Crystal & Symmetry & Method & Remark & Result \\
\hline
Ta2Pt9Zn & P4/mmm, tetragonal & ML-r2SCAN meta-GGA & - & width of hyperbolic range 0.000 eV \\
Ba3La3Cu4Ag18 & R3m, rhombohedral & ML-r2SCAN meta-GGA & probably metallic, and in good metals electrons carry most of the heat & minimum lattice thermal conductivity 0.462 W/(m K) \\
Th2Mg3Te2I18 & P-31c, trigonal & ML-r²SCAN+rVV10 & - & estimated least direct gap slope with log volume 0.85 eV \\
MoFeB & Pnma, orthorhombic & ML-r2SCAN meta-GGA & - & vibrational free energy (298 K) 35 meV/atom \\